Estimates for ideal, clean interfaces

[ML-estimated r²SCAN+rVV10] ReB2 (11−20)–Cu (001) interface (remark: this method has passed no lab check, and failed one on pairs that react): interface separation energy = 3.95 J/m²
[ML-estimated r²SCAN+rVV10] cubic LaRu2 (111) on top of trigonal SiO2 (10-10) (remark: this method failed a lab check: work of separation): work of separation per unit area = 3.15 J/m²